PtS2 monolayer contacted by Cu(111); ML-r2SCAN+rVV10 with HSE06 band edges (remark: this method failed a lab check); electron barrier 1.02 eV
Sb2Te3 monolayer contacted by RhTe2; ML-r2SCAN+rVV10 with HSE06 band edges (remark: this method failed a lab check); electron barrier 0.24 eV
monolayer arsenene on Pd(110); ML-r2SCAN+rVV10 with HSE06 band edges (remark: this method failed a lab check); electron barrier 0.98 eV
monolayer BiOI on Sn(100); ML-r2SCAN+rVV10 with HSE06 band edges (remark: this method failed a lab check); electron barrier -0.34 eV
PtTe2 monolayer contacted by PdTe2; ML-r2SCAN+rVV10 with HSE06 band edges (remark: this method failed a lab check); electron barrier 0.67 eV
PtSe2 monolayer contacted by Co(0001); ML-r2SCAN+rVV10 with HSE06 band edges (remark: this method failed a lab check); electron barrier 1.05 eV
MoTe2 monolayer contacted by Ni(100); ML-r2SCAN+rVV10 with HSE06 band edges (remark: this method failed a lab check); electron barrier 0.71 eV
h-BN monolayer contacted by Ag(110); ML-r2SCAN+rVV10 with HSE06 band edges (remark: this method failed a lab check); electron barrier 2.31 eV